| formula | symmetry | theory | remark | predicted band gap [eV] |
|---|---|---|---|---|
| KHf2Br9 | P2/c | ML-GW (G₀W₀@r2SCAN) | - | 5.47 |
| ordered SiSe0.5S1.5 | Cccm | ML-HSE06 with spin-orbit coupling | - | 3.34 |
| Rb4NaCr3F12 | Im-3m | ML-DFT-HSE06 | - | 0.00 |
| Sr2PrNdO5 | Aea2 | ML-DFT-HSE06 | 4f levels left out | 4.58 |
| RbAgICl | I4/mcm | ML-DFT-HSE06 | - | 3.22 |
| Y3Th2TlH6 | P63/m | ML-DFT-HSE06 | - | 0.00 |
| SrTi2SnO6 | I4mm | ML-DFT-HSE06 | - | 2.42 |
| LiSr2US5 | Cmc21 | ML-DFT-HSE06 | - | 2.07 |
| hexagonal perovskite Ba5Nb4O15 | - | ML-DFT-HSE06 | - | 4.16 |
| C16H16N2O2S | P-1 | ML-G0W0 with spin-orbit coupling | - | 4.67 |
| Ba3Sc2O5(O2) | C2/m | ML-DFT-HSE06 | - | 4.12 |
| Rb4Pb2IBr6Cl | Immm | ML-DFT-HSE06 | - | 3.12 |
| LiInCr4O8 | F-43m | ML-DFT-HSE06 | - | 4.02 |
| Mg2Cu3Ni3O8 | P1 | ML-DFT-HSE06 | - | 2.90 |
| PbUV2O9 | P21/c | ML-DFT-HSE06 | - | 3.65 |
| AlIn4AsP4 | P4/mmm | ML-DD-RSH-CAM with spin-orbit coupling | - | 1.17 |
| KLi4Ce8Ag3Se16 | P21 | ML-GW (G₀W₀@r2SCAN) | - | 1.75 |
| CsGa4O(OH)3F8 | Cm | ML-DFT-HSE06 | - | 5.38 |
| YAg3PdO4 | Cmce | ML-DFT-HSE06 | - | 1.66 |
| ordered GeTe0.5S0.5 | Pnma | ML-DFT-HSE06 | - | 0.87 |
| KGa15Re7Sn7Po2 | P-1 | ML-DFT-HSE06 | - | 0.22 |
| Ga10Fe2Te5S3 | P3m1 | an ML model of an optimally tuned hybrid with spin-orbit coupling | - | 0.89 |
| NaTlCrO4 | P21/m | ML-DFT-HSE06 | - | 3.57 |
| Gd16S25 | C2/m | ML-DFT-HSE06 | - | 1.25 |